Estimates for ideal, clean interfaces

[ML-estimated r²SCAN+rVV10] orthorhombic CoAsS(100) with a cubic HfW2(100) overlayer (remark: this method failed a lab check: work of separation): work of separation = 4.27 J/m²
[ML-estimated r²SCAN+rVV10] cubic InSb(110) with a cubic Ir(100) overlayer (remark: this method failed a lab check: work of separation): work of separation = 3.1 J/m²